Machine-learning estimates, not calculations

P4/mmm TiAl(001) on Pnma TiB(001)
functional: ML-predicted r2SCAN+rVV10
work of interfacial separation: 4.69 J/m2

Ca(111)–HfGeO<sub>4</sub>(112) interface
functional: ML-predicted r2SCAN+rVV10
remark: this method failed a lab check: a work of adhesion's change between two substrates
work of separation (WoS): 2.65 J/m2

ScPd<sub>3</sub>(110)/Al(100) stack
functional: ML-predicted r2SCAN+rVV10
work of interfacial separation: 4.16 J/m2

Zr<sub>5</sub>Al<sub>3</sub>C(10-10)/KTaO<sub>3</sub>(110) stack
functional: ML-predicted r2SCAN+rVV10
remark: this method failed a lab check: work of separation
work of interfacial separation: 1.79 J/m2